Values estimated by a neural network for materials that may not exist

| Crystal | Symmetry | System | Theory | Remark | Result |
|---|---|---|---|---|---|
| tetragonal RuCuLa<sub>4</sub> | I4/mcm | - | ML-r2SCAN meta-GGA | - | plasma energy 2.69 eV |
| RhSb2 | P21/c | - | ML-r2SCAN meta-GGA | - | direction-averaged phonon thermal conductivity of the isotopically pure crystal at 300 K from the Boltzmann transport equation with r2SCAN 16.2 W/(m K) |
| Ce(001) coating on TiO<sub>2</sub>(001) (anatase type) | - | - | ML-r²SCAN+rVV10 with HSE06 band edges | - | Schottky barrier height for electrons -0.07 eV |
| interface between crystalline WBa and ZrO<sub>2</sub> | - | - | ML-r2SCAN meta-GGA | a learned potential made the glass | unrelaxed work of separation 2.83 J/m² |
| orthorhombic HfSrS<sub>3</sub> | Pnma | Sr vacancy, Δμ at the growth limit of lowest defect ΔH<sub>f</sub> | ML-r²SCAN+rVV10 with HSE06 band edges | further charges may be stable | midgap formation energy 1.39 eV |
| amorphous Pb46Te31Bi23 oxide | - | - | ML-r²SCAN+rVV10 | a learned potential made the glass | material density 7.45 g/cc |
| Na(110) on Sn-ended CaSnO3(010) (orthorhombic perovskite structure) | - | - | ML-r²SCAN+rVV10 | this method failed a lab check | work of separation 1.62 J/m² |
| 3C-SiC(001)–TaSn<sub>2</sub> interface | - | - | ML-r²SCAN with HSE06 band edges | this method failed a lab check | Schottky barrier height for electrons 0.45 eV |
| rhombohedral ZnGeAsP | R3m | - | ML-r2SCAN meta-GGA | without LO-TO splitting | highest phonon wavenumber at q = 0 (without LO–TO splitting) 376 1/cm |
| hexagonal Cd(SeH)Br | P6<sub>3</sub>mc | - | ML-HSE06 hybrid DFT | - | estimated VBM–CBM gap 2.88 eV |
| orthorhombic CoBe<sub>4</sub>(010) slab | Cmcm | - | ML-r2SCAN meta-GGA | - | surface energy γ 2.32 J/m² |
| single-layer SnSe<sub>2</sub>/IrO<sub>2</sub>(110) | - | - | ML-r²SCAN+rVV10 | - | unrelaxed work of separation W<sub>sep</sub> 0.70 J/m² |